Estimated by a model fitted to DFT

According to estimated r2SCAN+rVV10, Lu2Si2O7(010)/MgBr2(0001) has a W_sep of 0.4 J m⁻².

According to estimated r2SCAN+rVV10, Ca3SnO(110)/SrF2(110) has a W_sep of 1 J m⁻².

According to estimated r2SCAN+rVV10, Pd3Sn(100)/Pt3Si(110) has a W_sep of 3.5 J m⁻².

At the estimated r2SCAN+rVV10 level, Dy(10-11)/Ta2Se(001) shows a W_sep of 1.6 J m⁻².

According to estimated r2SCAN+rVV10, the Ca(111)–Si3N4(10−10) (α-silicon nitride type) interface (remark: this method failed its lab check) has a W_sep of 2.8 J m⁻².

At the estimated r2SCAN+rVV10 level, Ti3O(0001)/TaO2(100) shows a W_sep of 4.4 J m⁻².

According to estimated r2SCAN+rVV10, MgTe2(100)/MgI2(0001) has a W_sep of 0.2 J m⁻².

According to estimated r2SCAN+rVV10, AgLaOS(102)/Cu2CdGeSe4(001) has a W_sep of 0.8 J m⁻².

According to estimated r2SCAN+rVV10, SnO2(100)/Ag2O(110) has a W_sep of 1.3 J m⁻².

According to estimated r2SCAN+rVV10, Ir(100)/LaNi2(111) has a W_sep of 4.1 J m⁻².

At the estimated r2SCAN+rVV10 level, AgGaS2(110)/MgGeP2(110) shows a W_sep of 1.4 J m⁻².

According to estimated r2SCAN+rVV10, NbP(101)/ScAl3(110) has a W_sep of 2.6 J m⁻².